Machine-learning estimates for materials that may not exist:

[ML-DFT-r2SCAN] Sb3O2F5 [P2/c], (001) surface, from the bulk band edges: ionisation energy = 6.8 eV
[ML-r²SCAN+U] As3Mn2Sb3O14 [R-3m], (01-12) surface, from the bulk band edges: ionisation energy = 6.0 eV
[ML-r²SCAN+rVV10] potassium mercury selenide (K2HgSe2) [I4/mmm], (411) surface plane, from the bulk band edges: ionisation energy = 4.5 eV
[ML-r²SCAN+rVV10] lanthanum gallium selenide (La3Ga2Se7) [P21], (101) surface plane, from the bulk band edges: ionisation energy = 5.3 eV
[ML-r²SCAN+U] KMo2O2Cl7 [C2/c], (11-2) surface, from the bulk band edges: ionisation energy = 7.3 eV
[ML-r²SCAN+rVV10] barium strontium silver arsenide (BaSrAg2As2) [P-3m1], (0001) surface plane, from the bulk band edges: ionisation energy = 1.7 eV
[ML-DFT-HSE06] sodium tin fluoride (NaSn2F9) [P-3c1], (10-13) surface plane, from the bulk band edges: ionisation energy = 12.1 eV
[ML-r²SCAN+U] CaNi2P2O8 [P1], (100) surface plane, from the bulk band edges: ionisation energy = 7.5 eV
[ML-DFT-HSE06] cesium palladium sulfide (Cs2PdS) [Cmcm], (010) surface plane, from the bulk band edges: ionisation energy = 2.2 eV
[ML-r²SCAN+rVV10] Fr5AgBi2 [R-3m], (0001) surface, from the bulk band edges: ionisation energy = 2.1 eV
[ML-DFT-HSE06] tricalcium tellurate [P21/c], (10-2) surface plane, from the bulk band edges: ionisation energy = 5.7 eV
[ML-r²SCAN+U] strontium hafnium selenide (Sr4Hf3Se10) [Cmce], (001) surface plane, from the bulk band edges: ionisation energy = 5.3 eV
[ML-DFT-HSE06] Bi2AlO4Cl [P4/mmm], (001) surface plane, from the bulk band edges: ionisation energy = 7.6 eV
[ML-DFT-r2SCAN] palladium tin oxide (PdSnO3) [Pbam], (011) surface plane, from the bulk band edges: ionisation energy = 5.8 eV
[ML-DFT-r2SCAN] ReTi3Te3O2F27 [P-1], (001) surface plane, from the bulk band edges: ionisation energy = 9.1 eV
[ML-DFT-r2SCAN] Ta2V4O9 [P-1], (011) surface, from the bulk band edges: ionisation energy = 3.3 eV
[ML-DFT-r2SCAN] magnesium niobium selenide (Mg3NbSe4) [P-43m], (110) surface plane, from the bulk band edges: ionisation energy = 4.3 eV
[ML-DFT-HSE06] MgZn4S5 [R3m], (11-20) surface, from the bulk band edges: ionisation energy = 6.7 eV
[ML-DFT-HSE06] Na4Sn3S8 [C2/c], (20-1) surface, from the bulk band edges: ionisation energy = 6.0 eV
[ML-DFT-HSE06] Ca2As2O7 [C2/m], (010) surface, from the bulk band edges: ionisation energy = 7.1 eV
[ML-DFT-r2SCAN] zinc selenite [C2/m], (11-2) surface plane, from the bulk band edges: ionisation energy = 6.9 eV
[ML-DFT-HSE06] iron dioxide [Pa-3], (210) surface plane, from the bulk band edges: ionisation energy = 7.8 eV
[ML-DFT-r2SCAN] Sb2O2Te [Pnnm], (221) surface plane, from the bulk band edges: ionisation energy = 4.5 eV
[ML-DFT-r2SCAN] CuCdAlS3 [Cm], (010) surface, from the bulk band edges: ionisation energy = 5.1 eV
[ML-DFT-HSE06] aluminum orthoniobate [P2/c], (010) surface plane, from the bulk band edges: ionisation energy = 8.2 eV
[ML-r²SCAN+U] LiCa3VNi3Ag3F24 [P-1], (001) surface, from the bulk band edges: ionisation energy = 7.8 eV
[ML-DFT-HSE06] Au2Sn6Ba3Se4O24 [P3], (0001) surface plane, from the bulk band edges: ionisation energy = 5.3 eV
[ML-r²SCAN+rVV10] lithium gold uranium selenide (LiAuUSe3) [Cmcm], (010) surface plane, from the bulk band edges: ionisation energy = 4.6 eV
[ML-DFT-r2SCAN] Er4Li10Si5Ge6S5 [I222], (010) surface plane, from the bulk band edges (remark: 4f levels left out): ionisation energy = 3.8 eV
[ML-DFT-HSE06] tin(IV) oxide [Pnnm], (010) surface plane, from the bulk band edges: ionisation energy = 9.1 eV
[ML-DFT-r2SCAN] GdBS3 [Pna21], (110) surface plane, from the bulk band edges: ionisation energy = 6.5 eV
[ML-DFT-r2SCAN] KNO3 [Pna21], (110) surface, from the bulk band edges: ionisation energy = 6.2 eV